Machine-learning estimates, not calculations

[estimated r2SCAN+rVV10] orthorhombic OsP2(101)/tetragonal BaTiO3(100) stack: work of separation = 1.66 J m⁻²
[estimated r2SCAN+rVV10] monoclinic Ir4Si5(001)/cubic Th(100) stack: work of separation = 3.31 J m⁻²
[estimated r2SCAN+rVV10] rhombohedral B6O(10-11)/orthorhombic SnS(100) stack: work of separation = 1.63 J m⁻²
[estimated r2SCAN+rVV10] tetragonal NbP(103)/tetragonal WSi2(001) stack: work of separation = 2.58 J m⁻²
[estimated r2SCAN+rVV10] Pm-3m ZrRh3(111) on P63/mmc CrSb(0001): work of separation = 3.21 J m⁻²
[estimated r2SCAN+rVV10] orthorhombic WTe2(001)/tetragonal YVO4(100) stack (remark: this method failed a lab check: work of separation): work of separation = 0.34 J m⁻²
[estimated r2SCAN+rVV10] P-62m Pd2Si(10-10) on Fm-3m Cu(110): work of separation = 3.33 J m⁻²
[estimated r2SCAN+rVV10] hexagonal Mg(10-11)/tetragonal TaO2(100) stack: work of separation = 1.2 J m⁻²
[estimated r2SCAN+rVV10] cubic SrTl(111)/tetragonal TaMoN(001) stack: work of separation = 1.22 J m⁻²
[estimated r2SCAN+rVV10] orthorhombic Ti6Ge5(010)/tetragonal TiAl3(112) stack: work of separation = 2.77 J m⁻²
[estimated r2SCAN+rVV10] F-43m BeTe(100) on Fm-3m NaCl(100): work of separation = 0.49 J m⁻²
[estimated r2SCAN+rVV10] Pnna BiNbO4(010) on I41/amd TiO2(101): work of separation = 0.36 J m⁻²